Compound  Theory  Remark  Mass density ρm [g cm⁻³]
amorphous In₀.₇₁Sn₀.₂₁Ge₀.₀₈O₁.₆₄₅  ML-r2SCAN+rVV10  a learned potential made the glass  6.65
amorphous W41Ni30Si29  ML-r2SCAN  a learned potential made the glass  12.65
melt-quenched amorphous (ZrO₂)₀.₇₃₄(Ga₂O₃)₀.₂₆₆  ML-r2SCAN+rVV10  a learned potential made the glass  5.35
amorphous Hf₀.₈Ta₀.₁₁Al₀.₀₉O₂.₀₁  ML-r2SCAN+rVV10  a learned potential made the glass  8.95
amorphous Ge₀.₁₉Si₀.₃₆Te₀.₄₅  ML-r2SCAN+rVV10  a learned potential made the glass  4.48
amorphous Zr₀.₅₅Al₀.₄₅O₁.₇₇₅  ML-r2SCAN+rVV10  a learned potential made the glass  4.62
amorphous Al73Si27 oxynitride with 47% N  ML-r2SCAN+rVV10  a learned potential made the glass  3.05
amorphous Ga₀.₀₆Ge₀.₁₄Te₀.₈  ML-r2SCAN+rVV10  a learned potential made the glass  5.47